Surrogate-model predictions

We ran surrogate r²SCAN+rVV10 on Pnma Co2Si(001) on R3m CsGeI3(11-20) (remark: this method failed a lab check: work of separation) and found that its work of separation (WoS) is 0.94 J m-2.